These calculated values have been blurred a little, so none is exact

| Crystal | Symmetry | Case | Functional | Remark | Result |
|---|---|---|---|---|---|
| 4H-SiC | - | Al_Si-V_Si pair | approximate HSE06 | Al_Si–v_Si(0) can rearrange into a lower defect; Al_Si–v_Si can rearrange into a lower defect; v_Si can rearrange into a lower defect | fixed-charge binding energy (q = 0) 0.43 eV |
| monoclinic ZrO2 | P21/c | La_Zr-Sc_Zr complex | approximate HSE06 | the host may rearrange around La_Zr–Sc_Zr(0) | pair binding energy at total charge 0 1.24 eV |
| MgO | Fm-3m | N_O substitution next to Na at a Mg site | approximate HSE06 | - | fixed-charge binding energy for N_O(+1) + Na_Mg(-1) → N_O–Na_Mg(0) 0.51 eV |
| bixbyite Y2O3 | - | substitutional B on the Y sublattice diffusing with a Y vacancy with charge -3 | approximate HSE06 | - | diffusion barrier (in all three dimensions) 2.82 eV |
| zinc-blende GaP | F-43m | 1NN complex of Cd occupying one Ga site with a vacant P site | approximate HSE06 | v_P can rearrange into a lower defect | reaction energy gain for Cd_Ga(-1) + v_P(0) → Cd_Ga–v_P(-1) 0.91 eV |
| diamond cubic Si | - | Ge on Si's site next to interstitial O | approximate HSE06 | - | binding energy with the Fermi level at the conduction band's bottom 0.1 eV |
| anatase TiO2 | - | one Y atom in place of a host Ti atom with Nb substituting for Ti as its nearest neighbour | approximate HSE06 | - | binding energy for E_F pinned at mid-gap 0 eV |
| diamond | - | complex of Ge on the C site and the C vacancy | approximate HSE06 | - | binding energy associated with Ge_C(0) + v_C(-1) → Ge_C–v_C(-1) 5.92 eV |
| hexagonal La2O3 | - | first-neighbour pair formed by one Zr atom in place of a host La atom and N on the O sublattice | approximate HSE06 | the host may rearrange around N_O–Zr_La(+5); N_O–Zr_La(+5) may not be converged | transition level below conduction band (+5/+3) 3.59 eV |
| monoclinic HfO2 | P21/c | substitutional Ba on the Hf site next to the Sr-on-Hf substitution | approximate HSE06 | the host may rearrange around Ba_Hf–Sr_Hf(0); the host may rearrange around Ba_Hf(0); the host may rearrange around Sr_Hf(0) | pair binding energy at total charge 0 2.06 eV |
| c-In2O3 | - | complex of a magnesium atom occupying an indium site and substitutional magnesium on the indium sublattice | approximate HSE06 | the host may rearrange around Mg_In–Mg_In(+1) | transition level above valence band (+1/0) 0.59 eV |
| InP | F-43m | vanadium migration by the interstitial mechanism, zinc-blende, charge +2, unpaired electrons: 3 | approximate HSE06 | - | migration barrier for 3D percolation 0.66 eV |
| wurtzite GaN | - | F at an interstitial site directly beside the Sn-on-Ga substitution | approximate HSE06 | - | transition level above valence band (+1/0) 0.33 eV |
| bixbyite Sc2O3 | - | H_i interstitial beside the O vacancy | approximate HSE06 | the atom fills the vacancy | 0/-1 level relative to the VBM 5.34 eV |
| Ge-I | - | gallium replacing a germanium atom next to nitrogen in place of one germanium atom | approximate HSE06 | - | binding energy when E_F lies at the conduction band's bottom 0.42 eV |
| sphalerite-type CdTe | - | Te monovacancy and Ag occupying one Cd site on neighbouring sites | approximate HSE06 | - | binding energy of the pair in charge state +1 0.74 eV |